formula; symmetry; case; functional; result
LiAcAsH; P4/nmm; -; ML-r2SCAN shifted to the HSE06 gap; optical absorption edge at 10 μm⁻¹ (direct transitions only) 2.25 eV
Co1 O5 P1 Sc1; P21/c; at 300 K; ML-r2SCAN+U; ω at 50% κ_ph accumulation 68.4 cm⁻¹